About these data: all values are estimated by a machine-learned model of the named method and are neither calculated nor measured. Some random noise has been added.

Within the ML-r2SCAN approximation, the best-site segregation energy (interface minus semiconductor interior) for Fe at an interstitial site at the plane of contact between amorphous Nb2O5 and Si(001) (remark: an idealized interface; a learned potential made the glass) takes the value about -0.58 eV.
In this work, the best-site segregation energy (interface minus semiconductor interior) for substitutional Zn located at the Si(001)/CaPb3 (relaxed from COD 5910096) boundary (remark: an idealized interface) at the ML-r2SCAN level is -1.9 eV.
In ML-r2SCAN, the solute segregation energy (energy with the dopant at its preferred interface site less that with it in the semiconductor) associated with Sb on the Si sublattice at the junction of amorphous Al2Ti2O7 and Si(001) (remark: an idealized interface; a learned potential made the glass) is about -0.45 eV.
Entry for an interface between Pt2Ge and Si(001) containing the Hf_i defect (remark: an idealized interface): ML-r2SCAN segregation energy (energy change on moving the dopant from inside the semiconductor to its most stable interface site) = -3.2 eV.
Turning to the Ba/Si(001) interface with a single Be atom replacing Si (remark: an idealized interface), the ML-r2SCAN interface segregation energy (referenced to the dopant inside the semiconductor, negative if the best interface site attracts it) amounts to about -1.88 eV.
Result for substitutional C at the boundary between Ge(110) and a film of VGe2 (remark: an idealized interface), ML-r2SCAN level, dopant segregation energy (best interface site relative to the semiconductor interior, negative if the interface is preferred): -0.72 eV.
Result for the Be_Si substitutional defect at the interface of SiGe(001) with an overlayer of Sb (remark: an idealized interface), ML-r2SCAN level, interface segregation energy: -1.9 eV.
Checked the ML-r2SCAN segregation energy for the YNi/Si(001) heterointerface hosting a substitutional Te atom (remark: an idealized interface) and got about -1.6 eV.
Estimated segregation energy (negative when the best interface site is more stable than a site inside the semiconductor) for P occupying one Si site sitting between the alpha-FeSi2 (tetragonal) film and the Si(001) surface (remark: an idealized interface) (ML-r2SCAN): -0.61 eV.
Density functional theory with ML-r2SCAN puts the segregation energy per atom (most stable interface position minus a position inside the semiconductor) for B on a host lattice site in the interfacial region of TiCr2/Si(111) (remark: an idealized interface) at -0.7 eV.
For a system consisting of an extra C atom between lattice sites in the interfacial region of Ti2Ga3/Si(001) (remark: an idealized interface), the ML-r2SCAN interface segregation energy (lowest-energy interface site minus semiconductor bulk site) is about -2.5 eV.
The ML-r2SCAN value of the segregation energy (best interface site versus semiconductor bulk, negative values favour pile-up) for a substitutional C atom located at the Si(001)/La (fcc) boundary (remark: an idealized interface) is about -1.01 eV.
For one Ag atom in an interstitial position at the interface between LaCu2 (relaxed from COD 1524225) and Si(001) (remark: an idealized interface), ML-r2SCAN gives the bulk-to-interface transfer energy (dopant energy at the best interface site minus that in the semiconductor) as -3.0 eV.
The ML-r2SCAN value of the bulk-to-interface transfer energy (dopant energy at the best interface site minus that in the semiconductor) for interstitial Mn at the junction of Ga and Si(001) (remark: an idealized interface) is about -1.7 eV.
The ML-r2SCAN result for the segregation energy per atom (most stable interface position minus a position inside the semiconductor) of a single Al interstitial at the ZrCu5/Si(111) interface (remark: an idealized interface) is -2.8 eV.
For a system consisting of one B atom in an interstitial position at the YGa (relaxed from COD 2310244)/Si(111) interface (remark: an idealized interface), the ML-r2SCAN dopant segregation energy (best interface site relative to the semiconductor interior, negative if the interface is preferred) is -4.3 eV.
Here the segregation energy (negative when the best interface site is more stable than a site inside the semiconductor) for vanadium at an interstitial site where amorphous Tm0.7Al0.3O0.91N0.39 meets SiGe3(001) (remark: an idealized interface; a learned potential made the glass) is given by ML-r2SCAN as about -6.0 eV.
Using ML-r2SCAN, we find that the segregation energy (negative when the best interface site is more stable than a site inside the semiconductor) for interstitial B at the interface of YNi on Ge(110) (remark: an idealized interface) is -1.57 eV.
